Q: What does ML-r2SCAN+rVV10 give for a neutral V_Te center in AgCdGaTe3 (Cm, No. 8) (under tellurium-rich conditions)?
A: The E_form is 1.83 eV.

Q: What does ML-DFT-r2SCAN give for a neutral Al vacancy in Hf2W2AlC3 (P63/mmc) (Al-rich)?
A: The E_form is 2.09 eV.

Task: estimate the ML-r2SCAN+rVV10 result for a neutral V_O center in Cs5U2O4ICl8 (Immm, No. 71) (under oxygen-rich conditions).
Answer: E_form 3.47 eV

Task: estimate the ML-r2SCAN+U result for a neutral V_O center in C2H9MnNO7P2 (Cc, No. 9) (under oxygen-rich conditions).
Answer: E_form 3.95 eV

Task: estimate the ML-DFT-r2SCAN result for a neutral V_O center in Sc2OSe2 (Pnma, No. 62) (under oxygen-rich conditions).
Answer: E_form 6.18 eV

Task: estimate the ML-DFT-r2SCAN result for a neutral O vacancy in CsDyGeO4 (Pnma) (O-rich).
Answer: E_form 3.94 eV

Q: What does ML-DFT-r2SCAN give for a neutral N vacancy in ZrMoN2 (Pnma) (N-rich)?
A: The E_form is 2.00 eV.

Task: estimate the ML-DFT-r2SCAN result for a neutral V_Ca center in Ca6ZrO8 (Fm-3m, No. 225) (under calcium-rich conditions).
Answer: E_form 9.52 eV

Task: estimate the ML-DFT-r2SCAN result for a neutral V_Ge center in YFe6Sn6Ge10 (Pmm2, No. 25) (under germanium-rich conditions).
Answer: E_form 0.64 eV

Q: What does ML-DFT-r2SCAN give for a neutral V_Pd center in Ca3Mg2Sc3Pd8Au9 (Cmmm, No. 65) (under palladium-rich conditions)?
A: The E_form is 1.08 eV.

Q: What does ML-DFT-r2SCAN give for a neutral Zr vacancy in ZrIn2 (I41/amd) (Zr-rich)?
A: The E_form is 1.47 eV.

Q: What does ML-DFT-r2SCAN give for a neutral V_O center in Sr6AcAl(BO3)6 (R-3, No. 148) (under oxygen-rich conditions)?
A: The E_form is 6.38 eV.